Learned estimates of DFT results (not calculations):

crystal & method & remark & interfacial work of separation [J/m²] \\
\hline
interface between Re(0001) and IrO₂(100) & ML-r2SCAN+rVV10 & this method failed a lab check & 3.8 \\